Estimates for ideal, clean interfaces

At the ML-estimated r2SCAN+rVV10 level, Cu3Ge(001) [Pmmn] on an AgGaSe2(110) [I-42d] substrate (remark: this method failed a lab check: work of separation) shows a work of separation of 1.11 J/m².

According to ML-estimated r2SCAN+rVV10, K(110) on top of Li-terminated LiAlO2(101) (γ-LiAlO2 structure) (remark: this method failed a lab check: a work of adhesion's change between two substrates) has a work of separation of 0.38 J/m².

At the ML-estimated r2SCAN+rVV10 level, MoN(10-10) [P6_3mc] on a NbAu2(11-20) [P6/mmm] substrate shows a work of separation of 3.39 J/m².

At the ML-estimated r2SCAN+rVV10 level, LiNbO2(0001) [P6_3/mmc] on an Ag2SO4(001) [Fddd] substrate shows a work of separation of 1.1 J/m².